Machine-learning estimates for materials that may not exist (not calculations)

[ML-HSE06 with spin-orbit coupling where it matters, over all directions] monoclinic Cr2NaRbP4S12 (space group C2, No. 5), carriers: both: effective mass of electrons = 7 mₑ
[ML-r2SCAN meta-GGA] orthorhombic Ru2Fe2Li2O9 (space group Pbcn, No. 60): effective mass of electrons = 4 mₑ
[ML-r2SCAN+rVV10] TiTl3Br2Cl7 (space group C2/m): effective mass of electrons = 3 mₑ
[ML-r2SCAN meta-GGA] Zr2Cu4P3O16 (space group P-1): effective mass of electrons = 13 mₑ
[ML-r2SCAN+U] BiMn16Si15O48 (space group P1): effective mass of electrons = 6 mₑ
[ML-HSE06 with spin-orbit coupling where it matters] triclinic Tl4Mn2TeSeF4 (space group P-1, No. 2): effective mass of electrons = 0.4 mₑ
[ML-r2SCAN+rVV10] Mg4InAg2BTeSe7 (space group I-4): effective mass of electrons = 0.21 mₑ
[ML-r2SCAN+U] monoclinic K5H3F2 (space group C2/m, No. 12): effective mass of electrons = 0.8 mₑ
[ML-r2SCAN+rVV10] monoclinic Ba2Be2Si2Pd3O14 (space group Pm, No. 6): effective mass of electrons = 2.2 mₑ
[ML-r2SCAN+rVV10] triclinic C22H18 (space group P-1, No. 2): effective mass of electrons = 3 mₑ
[ML-r2SCAN meta-GGA] cubic GaAg9Te6 (space group P213, No. 198): effective mass of electrons = 0.12 mₑ
[ML-r2SCAN+rVV10] orthorhombic Au2BaK2S18 (space group Pna21, No. 33): effective mass of electrons = 2.4 mₑ
[ML-r2SCAN+rVV10] monoclinic Dy2O2IBr (space group P21/c, No. 14): effective mass of electrons = 2.0 mₑ
[ML-r2SCAN meta-GGA] orthorhombic TiO5Se (space group Pnma, No. 62): effective mass of electrons = 1.6 mₑ
[ML-r2SCAN meta-GGA] gallium albite (GaNaSi3O8): effective mass of electrons = 0.5 mₑ
[ML-r2SCAN meta-GGA] trigonal MgLiB15C3N12 (space group P-3, No. 147): effective mass of electrons = 0.6 mₑ
[ML-r2SCAN meta-GGA] monoclinic lithium gadolinium tetraphosphate (space group C2, No. 5): effective mass of electrons = 39 mₑ
[ML-r2SCAN+rVV10] triclinic Sn5TlLiSe2S8 (space group P1, No. 1): effective mass of electrons = 0.7 mₑ
[ML-r2SCAN meta-GGA] LiTlCr2O8 (space group P-1): effective mass of electrons = 3 mₑ
[ML-r2SCAN+U] monoclinic Al3Ti4ZrO12 (space group C2, No. 5): effective mass of electrons = 7 mₑ
[ML-r2SCAN meta-GGA] triclinic La2TiO4CN2 (space group P-1, No. 2): effective mass of electrons = 5 mₑ
[ML-r2SCAN meta-GGA] tetragonal NpAg2O4 (space group I4/mmm, No. 139): effective mass of electrons = 2.7 mₑ
[ML-r2SCAN+rVV10] triclinic Ca9Cd2AsAu3I16 (space group P1, No. 1): effective mass of electrons = 0.8 mₑ
[ML-r2SCAN meta-GGA] monoclinic Al23Ge6RuO48 (space group Pm, No. 6): effective mass of electrons = 14 mₑ
[ML-r2SCAN+rVV10] CaMgSr2Se4 (space group P212121): effective mass of electrons = 0.5 mₑ
[ML-r2SCAN+rVV10] tetragonal PaTlO4 (space group P4/mmm, No. 123): effective mass of electrons = 0.5 mₑ
[ML-r2SCAN+rVV10] CaCu2F12 (space group P-4m2): effective mass of electrons = 1.3 mₑ
[ML-r2SCAN+rVV10] URuS3 (space group Pnma): effective mass of electrons = 5 mₑ
[ML-r2SCAN meta-GGA] orthorhombic magnesium dititanate (space group Cmc21, No. 36): effective mass of electrons = 2.4 mₑ
[ML-r2SCAN+rVV10] In2Cu2H10C10O15 (space group P21/c): effective mass of electrons = 15 mₑ
[ML-r2SCAN meta-GGA] monoclinic Y3AsO3 (space group C2/m, No. 12): effective mass of electrons = 2.1 mₑ
[ML-r2SCAN meta-GGA] tetragonal FeHF2 (space group I4/mcm, No. 140): effective mass of electrons = 13 mₑ